| Crystal | Symmetry | Functional | G-modulus [GPa] |
|---|---|---|---|
| Ti4PdAg3 | P4/mmm | ML-r²SCAN | 46.5 |